Surrogate-model predictions for known or invented materials (not first-principles results).

dipotassium polonide (Pm3̄n) / ML-r2SCAN+rVV10 / electron effective mass: 0.23 m_0